Neural-network predictions for possibly hypothetical materials (not calculations)

Mo5P4 [No. 87] | ML-DFT-r2SCAN | resistivity times mean free path along worst axis: 31.0 ×10⁻¹⁶ Ω m²
Ba2Rh4FeSb3 [No. 115] | ML-DFT-r2SCAN | resistivity times mean free path along worst axis: 72 ×10⁻¹⁶ Ω m²
Ti4AuSiN2 [No. 187] | ML-DFT-r2SCAN | resistivity times mean free path along worst axis: 33.8 ×10⁻¹⁶ Ω m²
Zr3IrPd2 [No. 164] | ML-DFT-r2SCAN | resistivity times mean free path along worst axis: 14.6 ×10⁻¹⁶ Ω m²